the In0.125Ga0.875As/Al0.8125Ga0.1875As0.125P0.875 interface, (001) orientation, at the in-plane lattice constant of GaAs was studied in ML-HSE06 + spin-orbit coupling (remark: this method failed a lab check), where its ΔE_c (Al0.8125Ga0.1875As0.125P0.875 relative to In0.125Ga0.875As) equals -0.04 eV.